Neural-network predictions for materials that may not exist.

| Crystal | Method | Remark | Valence-band edge of the first layer above that of the second layer [eV] |
|---|---|---|---|
| NaTaO3–BiSc0.5Al0.5O3 heterointerface on a (001) BaHf0.75Ti0.25O3 substrate | an ML model of a dielectric-dependent hybrid + spin-orbit coupling | this method failed a lab check | -0.42 |
| PbHf0.75Sn0.25O3/LaScO3 on BaZrO3(001) | an ML model of a dielectric-dependent hybrid + spin-orbit coupling | this method failed a lab check | 0.59 |
| LaGaO3–KVO3 heterointerface on a (001) SrTiO3 substrate | an ML model of a dielectric-dependent hybrid + spin-orbit coupling | this method failed a lab check | -0.07 |
| β-Al0.75In0.5Ga0.75O3–β-Ga1.75Al0.25O3 heterointerface on a (−201) β-AlIn0.25Ga0.75O3 substrate | an ML model of a dielectric-dependent hybrid + spin-orbit coupling | this method failed a lab check | 0.34 |
| PbHf0.75Ti0.25O3/BiScO3 on PrInO3(001) | an ML model of a dielectric-dependent hybrid + spin-orbit coupling | this method failed a lab check | 0.16 |
| LaInO3–LaBiO3 heterointerface on a (001) SrZr0.75Hf0.25O3 substrate | an ML model of a dielectric-dependent hybrid + spin-orbit coupling | this method failed a lab check | -0.65 |
| β-Al0.5Ga1.5O3/β-Al1.25Ga0.75O3 on β-Al0.25Ga1.75O3(001) | an ML model of a dielectric-dependent hybrid + spin-orbit coupling | this method failed a lab check | 0.21 |
| β-AlGa0.75In0.25O3–β-Al1.25In0.25Ga0.5O3 heterointerface on a (010) β-Ga2O3 substrate | an ML model of a dielectric-dependent hybrid + spin-orbit coupling | this method failed a lab check | 0.06 |